Approximate values from a learned model for known or invented materials (not simulated directly)

[ML-r²SCAN and r²SCAN+rVV10] Cd12MnSe3Te10 (Pmm2, #25): static dielectric constant = 10
[ML-HSE06+D3] SSb4Se4Te (I-4m2, #119): static dielectric constant = 172
[ML-DFT (r2SCAN)] Ga6GdO36Y17 (P1, #1): static dielectric constant = 13
[ML-r²SCAN+U, with HSE06's ε∞] CrLi2O4Rb (P21/m, #11): static dielectric constant = 8
[ML-r²SCAN and r²SCAN+rVV10] B2I12Mg3 (P-3, #147): static dielectric constant = 5.9
[ML-r²SCAN+rVV10] Mg3N3OTa (R3m, #160): static dielectric constant = 37
[ML-DFT (r2SCAN)] LuO3Rh perovskite: static dielectric constant = 18
[ML-r²SCAN and r²SCAN+rVV10] AsGaS3 (Ama2, #40): static dielectric constant = 9
[ML-r²SCANh] AlFO4SiSr (C2/c, #15): static dielectric constant = 9
[ML-r²SCAN+rVV10] Ag2CaSiS4 (I-4): static dielectric constant = 9
[ML-r²SCANh] As10GeSi5Zn4 (C2, #5): static dielectric constant = 13
[ML-DFT (r2SCAN)] Cu3O6Sc (P-3m1, #164): static dielectric constant = 25
[ML-r²SCAN+U and HSE06] AgMoO12P3Ti (R3c, #161): static dielectric constant = 12
[ML-r²SCAN+U] BiO4Ta (Cm, #8): static dielectric constant = 52
[ML-r²SCANh] Cl2N (P43212): static dielectric constant = 5.5
[ML-DFT (r2SCAN)] Al2Cd2SSb2Te (R3m, #160): static dielectric constant = 11
[ML-r²SCAN+U and HSE06] Fe3O6Sb (Pnma, #62): static dielectric constant = 24
[ML-r²SCAN+U and HSE06] NaCo(SO4)F·2H2O (P21/m, #11): static dielectric constant = 6.4
[ML-hybrid DFT (HSE06)] MgO6Pt3 (Cmmm, #65): static dielectric constant = 12
[ML-DFT (r2SCAN)] Cu2MgS4Si (I-42m, #121): static dielectric constant = 8
[ML-DFT (r2SCAN)] BaLa2F8 (C2/m): static dielectric constant = 12
[ML-r²SCAN+U and HSE06] CuF4Na2 (P21/c, #14): static dielectric constant = 5.7
[ML-r²SCAN+rVV10] BaSrZnTe3 (Pnma): static dielectric constant = 13
[ML-r²SCAN+U and HSE06] Cs4Fe2O5 (C2/c): static dielectric constant = 11
[ML-r²SCAN and r²SCAN+rVV10] Na3NbSe4 (I-43m, #217): static dielectric constant = 13
[ML-DFT (r2SCAN)] B2O6RaSn (R-3, #148): static dielectric constant = 10
[ML-DFT (r2SCAN)] Ba3S8V2 (Pnnn, #48): static dielectric constant = 15
[ML-r²SCAN+D4] H3NO4 (R3, #146): static dielectric constant = 4.4
[ML-r²SCAN and r²SCAN+rVV10] Re2SSe3 (P-1, #2): static dielectric constant = 12
[ML-r²SCAN+U and HSE06] O′3-type Co2Na3O6Sb: static dielectric constant = 9
[ML-r²SCAN and r²SCAN+rVV10] LiLuTe2 (P-421m, #113): static dielectric constant = 16
[ML-DFT (r2SCAN)] Al2CaO7P2 (R32, #155): static dielectric constant = 6.3